LaCuHf2N4 (Cmcm), Zr on La's site by ML-HSE06 (remark: further charges may be stable) -> trap level Et − Ev (+1/0) 1.0 eV
rhombohedral bismuth telluride (R-3m), Zr substituting for Bi by ML-HSE06 (remark: further charges may be stable) -> trap level Et − Ev (+1/0) 0.8 eV
rhombohedral cesium hexafluoroarsenate (R-3m), missing F atom by ML-DD-RSH-CAM (remark: further charges may be stable) -> trap level Et − Ev (+1/0) 7.8 eV
cubic YInN2 (Fd-3m), N antisite on the Y site by ML-r²SCAN with HSE06 band edges (remark: further charges may be stable) -> trap level Et − Ev (+1/0) 1.1 eV
monoclinic Sr2Mg3F10 (C2/m), missing F atom by ML-r²SCAN with HSE06 band edges (remark: further charges may be stable) -> trap level Et − Ev (+1/0) 7.5 eV
tetragonal boron trioxide (P-42_1c), H substituting for O by ML-HSE06 (remark: further charges may be stable) -> trap level Et − Ev (+1/0) 4.9 eV
triclinic Sr5Mo2N7 (P-1), O substituting for N by ML-r²SCAN with HSE06 band edges (remark: further charges may be stable) -> trap level Et − Ev (+1/0) 1.6 eV
trigonal Ca2MgO3 (P-3m1), Cl substituting for O by ML-r²SCAN with HSE06 band edges (remark: further charges may be stable) -> trap level Et − Ev (+1/0) 5.7 eV